ML estimates for known or invented materials (not first-principles results):

K2Hf(OH)6 in R-3; ML-DFT (r2SCAN); electron DOS mass m<sub>de</sub> 0.49 m0
Mg<sub>2</sub>ZnSn<sub>2</sub> in Ibam, No. 72; ML-r2SCAN+rVV10; formation enthalpy with spin-orbit coupling -0.05 eV per atom
Pb<sub>3</sub>SiO<sub>5</sub> in R-3, No. 148, vacancy on the oxygen sublattice, in the growth limit that most favours this defect; ML-r2SCAN with HSE06 band edges (remark: further charges may be stable); formation energy in the +2 charge state with the Fermi level at the valence band maximum -2.27 eV
Zr<sub>3</sub>Si<sub>4</sub>Ge<sub>2</sub>Ru<sub>6</sub> in Imm2, No. 44; ML-DFT (r2SCAN); real part of the dielectric constant at a wavelength of 633 nm 9.8